Estimates for ideal, clean interfaces

Task: estimate the surrogate r2SCAN+rVV10 result for P63/mmc Ti2AlN(0001) on P4/mmm CuAu(001).
Answer: W_sep 4.36 J/m²

Task: estimate the surrogate r2SCAN+rVV10 result for a Ni2In3(0001)/PbTi3O7(001) junction (remark: this method failed a lab check: work of separation).
Answer: W_sep 0.87 J/m²

Q: What does surrogate r2SCAN+rVV10 give for a cubic LaAlO3(100)/AlP(100) junction?
A: The W_sep is 2.06 J/m².

Q: What does surrogate r2SCAN+rVV10 give for a film of Pt3Sn(111) on CoSi2(110) (remark: this method has passed no lab check, and failed one on pairs that react)?
A: The W_sep is 3.17 J/m².

Q: What does surrogate r2SCAN+rVV10 give for a film of TiAl(101) on VSi-terminated V3Si(001) (remark: this method has passed no lab check, and failed one on pairs that react)?
A: The W_sep is 4.18 J/m².

Task: estimate the surrogate r2SCAN+rVV10 result for a Ta(100)/NaBr(110) junction (remark: this method failed a lab check: work of separation).
Answer: W_sep 0.62 J/m²

Task: estimate the surrogate r2SCAN+rVV10 result for a RhSi(110)/GdScO3(001) junction (remark: this method failed a lab check: work of separation).
Answer: W_sep 1.75 J/m²

Task: estimate the surrogate r2SCAN+rVV10 result for a δ-NbN(100)/Hf3AlN(010) junction.
Answer: W_sep 3.33 J/m²